ML estimates for known or invented materials (not simulated directly):

When the SrO(100) (Fm-3m)/InN(111)A (F-43m) heterojunction, lattice match 4 is calculated with ML-r2SCAN+rVV10 with HSE06 band edges, the valence band offset ΔE_v (positive if lower in InN) is -1.6 eV. When the TiO2(100) (P4_2/mnm)/ZnSiO3(100) (C2/c) heterojunction is calculated with ML-r2SCAN+rVV10 with HSE06 band edges, the valence band offset ΔE_v (positive if lower in ZnSiO3) is 0.4 eV.